# Approximate values from a learned model (not first-principles results)

Crystal	Symmetry	Theory	Energy of formation [eV/atom]
La2VPt2Au3	Amm2	ML-r2SCAN	-0.82
ZrNiBN	I4/mmm	ML-r2SCAN	-1.12
Sc$_5$SrRu$_6$	Immm	ML-r2SCAN	-0.35
Ca3CuH5F3	C222	ML-r2SCAN	-1.75